Rough figures, taken from calculations and perturbed at random

approximate HSE06 predicts that the Sn-Y pair (Sn_Hf–Y_Hf) in monoclinic hafnium(IV) oxide [P2₁/c, no. 14] has a transition level above valence band (0/-1) of 0.47 eV.
approximate HSE06 gives Zn diffusing interstitially in carborundum [P6₃mc, no. 186] (4H, charge state 0) a migration barrier (within the (0 0 1) plane) of 0.13 eV.
approximate HSE06 predicts that the C-Ga pair (C_Al–Ga_Al) in α-aluminum(III) oxide [R-3c, no. 167] (remark: C_Al–Ga_Al(-1) has rearranged away from the named sites; C_Al–Ga_Al(-4) has rearranged away from the named sites; the host may rearrange around C_Al–Ga_Al(-4); C_Al–Ga_Al(-4) may not be converged) has a transition level below conduction band (-1/-4) of 1.9 eV.
approximate HSE06 predicts that C on O's site in beta-Ga2O3 [C2/m] (remark: C_O(+5) may not be converged) has a transition level above valence band (+5/+4) of 0.76 eV.